Properties predicted by machine learning (not calculations)

Task: estimate the ML-r2SCAN with HSE06's shift result for a-Si₀.₉₃Zr₀.₀₇O₁.₂₈₆N₀.₄₇₆ (remark: a learned potential made the glass; this method failed a lab check).
Answer: predicted Tauc gap 4.5 eV

Q: What does ML-r2SCAN give for a Na₂UTiO₆(110) slab (#84)?
A: The adsorption energy of CH3 by r2SCAN is 0.8 eV.

Q: What does ML-r2SCAN give for CaZn2 (Imma)?
A: The phonon-limited resistivity at 300 K is 22 μΩ cm.

Task: estimate the ML-PBEsol+U result for SrCuSF (#129).
Answer: static dielectric constant 13

Task: estimate the ML-r2SCAN with HSE06 band edges result for a calcium-on-magnesium antisite defect (CaMg) in CaMg₂WO₆ (#146) (in the growth that favours it most) (remark: further charges may be stable).
Answer: formation energy with Fermi level in mid gap 0.8 eV

Q: What does ML-r2SCAN+rVV10 give for a-(Y₂O₃)₀.₈(Nb₂O₅)₀.₂ (remark: a learned potential made the glass)?
A: The formation energy is -3.7 eV/atom.

Task: estimate the ML-r2SCAN result for a Sc₃SmSi₈(112) slab (#25).
Answer: surface energy 1.2 J/m²

Q: What does ML-r2SCAN give for a neutral rhodium vacancy defect (VRh) in SrPtRhBi₂ (#129) (Rh-rich)?
A: The formation energy is 0.3 eV.

Q: What does an ML model of a dielectric-dependent hybrid+SOC give for LaGaO3/LaScO3 on KTaO3(001) (remark: this method failed a lab check)?
A: The electron barrier from the first layer into the second is 0.8 eV.

Task: estimate the ML-HSE06 result for In on Se's site in In7AlSe20 (Cm) (remark: further charges may be stable).
Answer: transition level above valence band (+1/0) 1.1 eV

Q: What does ML-r2SCAN give for a Mo₄Rh₂Ir₃(101̄) slab (#12)?
A: The adsorption energy of CO by r2SCAN is -2.3 eV.

Q: What does ML-r2SCAN give for the (001) surface of Y4BeO4TeSe2 (I-4m2)?
A: The ionization energy is 6.1 eV.

Task: estimate the ML-HSE06+SOC result for the MgSSe (Se content 12.5%)/AlAsP (P content 87.5%) heterojunction (substrate: Zn₀.₃₁₂₅Cd₀.₆₈₇₅S(001)) (remark: this method failed a lab check).
Answer: electron barrier from the first layer into the second -0.6 eV

Task: estimate the ML-r2SCAN result for TiAl on Si(001), with segregated Zn.
Answer: interface energy 0.5 J/m²

Q: What does ML-r2SCAN+rVV10 give for a neutral oxygen vacancy defect (VO) in Na₂TiO₃ (#62) (O-rich)?
A: The formation energy is 6.2 eV.

Q: What does ML-r2SCAN give for a potassium tetraselenoantimonate(101̄4) slab (#161)?
A: The ionization energy is 4.6 eV.